Surrogate-model predictions

ML-HSE06 predicts that a Se-for-O substitution paired with the vanadium interstitial in quartz-type GeO2 (remark: shallow levels aren't counted) has a (+1/0) charge transition level above the VBM of 4.48 eV.